Estimates for ideal, clean interfaces

At the ML-estimated r2SCAN+rVV10 level, the Ni3Ge(110) [Pm-3m]/V6C5(0001) [P3_112] interface shows a work of separation of 5 J/m².
According to ML-estimated r2SCAN+rVV10, the V3S(110) [I-42m]/ThGe(100) [Fm-3m] interface has a work of separation of 2.4 J/m².
At the ML-estimated r2SCAN+rVV10 level, the In(001) [I4/mmm]/KBr(100) [Fm-3m] interface (remark: this method failed a lab check: work of separation) shows a work of separation of 0.3 J/m².
According to ML-estimated r2SCAN+rVV10, the Pd(100) [Fm-3m]/SrS2(100) [I4/mcm] interface (remark: this method failed a lab check: work of separation) has a work of separation of 2.1 J/m².